Estimated by a model fitted to DFT

Within ML-estimated r²SCAN+rVV10, the SrPd₅(112̄1)/Mo₂GaC(0001) interface is found to have an interface separation energy of 3.99 J/m².